ML estimates for real and hypothetical materials (not simulated directly).

According to an ML model of a dielectric-dependent hybrid + spin-orbit coupling, AgSbO3/KTaO3 (substrate: K0.5Ag0.5TaO3(001)) (remark: this method failed a lab check) has a hole barrier from the first layer into the second of 0.78 eV.

At the ML model of a dielectric-dependent hybrid + spin-orbit coupling level, Ba0.5Sr0.5Hf0.75Ti0.25O3/Ba0.5Ca0.5SnO3 (substrate: YScO3(001)) (remark: this method failed a lab check) shows a hole barrier from the first layer into the second of 0.48 eV.

According to an ML model of a dielectric-dependent hybrid + spin-orbit coupling, LaScO3/Ba0.5Pb0.5Zr0.75Ge0.25O3 on BaSnO3(001) (remark: this method failed a lab check) has a hole barrier from the first layer into the second of -0.39 eV.

According to an ML model of a dielectric-dependent hybrid + spin-orbit coupling, β-Al1.5Ga0.5O3/β-Ga2O3 on β-Ga2O3(−201) (remark: this method failed a lab check) has a hole barrier from the first layer into the second of -0.35 eV.

At the ML model of a dielectric-dependent hybrid + spin-orbit coupling level, β-In0.25Ga1.75O3/β-Al0.5In0.5GaO3 (substrate: β-AlIn0.25Ga0.75O3(001)) (remark: this method failed a lab check) shows a hole barrier from the first layer into the second of -0.24 eV.

At the ML model of a dielectric-dependent hybrid + spin-orbit coupling level, LaScO3/NaSbO3 (substrate: LaAl0.5Ga0.5O3(001)) (remark: this method failed a lab check) shows a hole barrier from the first layer into the second of 1.06 eV.

At the ML model of a dielectric-dependent hybrid + spin-orbit coupling level, SrHf0.5Sn0.5O3/BaTiO3 (substrate: NdScO3(001)) (remark: this method failed a lab check) shows a hole barrier from the first layer into the second of -1.01 eV.

According to an ML model of a dielectric-dependent hybrid + spin-orbit coupling, SrHfO3/NaSbO3 (substrate: SrSnO3(001)) (remark: this method failed a lab check) has a hole barrier from the first layer into the second of 0.06 eV.